Hg0.0625Cd0.9375S/InP on GaSb(001); ML-HSE06 with spin–orbit coupling (remark: this method failed a lab check); conduction band discontinuity ΔE<sub>c</sub> (positive if higher in InP): 0.12 eV
ZnSSe (37.5% Se)/ZnS<sub>0.125</sub>Se<sub>0.8125</sub>Te<sub>0.0625</sub> interface on a (001) Zn<sub>0.5625</sub>Mg<sub>0.4375</sub>S<sub>0.625</sub>Se<sub>0.375</sub> substrate; ML-HSE06 with spin–orbit coupling (remark: this method failed a lab check); conduction band discontinuity ΔE<sub>c</sub> (positive if higher in ZnS<sub>0.125</sub>Se<sub>0.8125</sub>Te<sub>0.0625</sub>): -0.09 eV
CdSe/Zn<sub>0.625</sub>Mg<sub>0.375</sub>Se<sub>0.5625</sub>Te<sub>0.4375</sub> interface on a (001) GaSb substrate; ML-HSE06 with spin–orbit coupling (remark: this method failed a lab check); conduction band discontinuity ΔE<sub>c</sub> (positive if higher in Zn<sub>0.625</sub>Mg<sub>0.375</sub>Se<sub>0.5625</sub>Te<sub>0.4375</sub>): 1.01 eV
Ge0.9375Sn0.0625/ZnSe0.9375Te0.0625 on Si(001); ML-HSE06 with spin–orbit coupling (remark: this method failed a lab check); conduction band discontinuity ΔE<sub>c</sub> (positive if higher in ZnSe<sub>0.9375</sub>Te<sub>0.0625</sub>): 0.05 eV
InAs/GaAsP (56.25% P) interface on a (001) GaAs substrate; ML-HSE06 with spin–orbit coupling (remark: this method failed a lab check); conduction band discontinuity ΔE<sub>c</sub> (positive if higher in GaAs<sub>0.4375</sub>P<sub>0.5625</sub>): 0.86 eV
Zn<sub>0.8125</sub>Mg<sub>0.1875</sub>S<sub>0.3125</sub>Se<sub>0.6875</sub>/In<sub>0.4375</sub>Al<sub>0.5</sub>Ga<sub>0.0625</sub>P interface on a (001) Si<sub>0.84375</sub>Ge<sub>0.15625</sub> substrate; ML-HSE06 with spin–orbit coupling (remark: this method failed a lab check); conduction band discontinuity ΔE<sub>c</sub> (positive if higher in In<sub>0.4375</sub>Al<sub>0.5</sub>Ga<sub>0.0625</sub>P): -0.03 eV
AlGaAs (37.5% Al)/Ge interface on a (001) InP substrate; ML-HSE06 with spin–orbit coupling (remark: this method failed a lab check); conduction band discontinuity ΔE<sub>c</sub> (positive if higher in Ge): -0.38 eV
AlSb/In0.25Ga0.75As on GaAs(001); ML-HSE06 with spin–orbit coupling (remark: this method failed a lab check); conduction band discontinuity ΔE<sub>c</sub> (positive if higher in In<sub>0.25</sub>Ga<sub>0.75</sub>As): -0.20 eV
In<sub>0.5625</sub>Ga<sub>0.4375</sub>As<sub>0.25</sub>Sb<sub>0.75</sub>/AlAsSb (87.5% Sb) interface on a (001) GaAs substrate; ML-HSE06 with spin–orbit coupling (remark: this method failed a lab check); conduction band discontinuity ΔE<sub>c</sub> (positive if higher in AlAs<sub>0.125</sub>Sb<sub>0.875</sub>): 0.18 eV
AlPSb (75% Sb)/ZnMgSe (31.25% Zn) interface on a (001) Si<sub>0.25</sub>Ge<sub>0.75</sub> substrate; ML-HSE06 with spin–orbit coupling (remark: this method failed a lab check); conduction band discontinuity ΔE<sub>c</sub> (positive if higher in Zn<sub>0.3125</sub>Mg<sub>0.6875</sub>Se): 0.12 eV
CdTe/CdMgTe (68.75% Cd) interface on a (001) Zn<sub>0.25</sub>Mg<sub>0.75</sub>Te substrate; ML-HSE06 with spin–orbit coupling (remark: this method failed a lab check); conduction band discontinuity ΔE<sub>c</sub> (positive if higher in Cd<sub>0.6875</sub>Mg<sub>0.3125</sub>Te): 0.27 eV
AlAs0.875P0.125/AlAs0.6875P0.3125 on GaP(110); ML-HSE06 with spin–orbit coupling (remark: this method failed a lab check); conduction band discontinuity ΔE<sub>c</sub> (positive if higher in AlAs<sub>0.6875</sub>P<sub>0.3125</sub>): 0.00 eV
InAs/In<sub>0.5</sub>Al<sub>0.125</sub>Ga<sub>0.375</sub>P interface on a (001) InP substrate; ML-HSE06 with spin–orbit coupling (remark: this method failed a lab check); conduction band discontinuity ΔE<sub>c</sub> (positive if higher in In<sub>0.5</sub>Al<sub>0.125</sub>Ga<sub>0.375</sub>P): 0.76 eV
CdS0.0625Se0.625Te0.3125/In0.75Ga0.25As0.375Sb0.625 on GaSb(001); ML-HSE06 with spin–orbit coupling (remark: this method failed a lab check); conduction band discontinuity ΔE<sub>c</sub> (positive if higher in In<sub>0.75</sub>Ga<sub>0.25</sub>As<sub>0.375</sub>Sb<sub>0.625</sub>): -0.07 eV
AlAs0.6875Sb0.3125/In0.5Al0.5P on In0.3125Ga0.6875As(001); ML-HSE06 with spin–orbit coupling (remark: this method failed a lab check); conduction band discontinuity ΔE<sub>c</sub> (positive if higher in In<sub>0.5</sub>Al<sub>0.5</sub>P): -0.16 eV
AlGaAs (75% Al)/In<sub>0.0625</sub>Al<sub>0.8125</sub>Ga<sub>0.125</sub>As<sub>0.4375</sub>P<sub>0.5625</sub> interface on a (001) GaAs substrate; ML-HSE06 with spin–orbit coupling (remark: this method failed a lab check); conduction band discontinuity ΔE<sub>c</sub> (positive if higher in In<sub>0.0625</sub>Al<sub>0.8125</sub>Ga<sub>0.125</sub>As<sub>0.4375</sub>P<sub>0.5625</sub>): -0.27 eV